# Learned estimates of DFT results (not simulated directly)

ML-r2SCAN meta-GGA gives Ag₂ZrI₆O₁₈ (R-3, #148) an ab-plane hole mass of 12 m₀.
ML-r2SCAN meta-GGA gives GaSnTaO₆ (P4₂nm, #102) an ab-plane hole mass of 1.7 m₀.
ML-r2SCAN meta-GGA predicts that SrMg(SO₄)₂ (P6₃/mmc, #194) has an ab-plane hole mass of 2.3 m₀.
ML-r2SCAN meta-GGA gives AgCuBF₆ (P-31c, #163) an ab-plane hole mass of 9 m₀.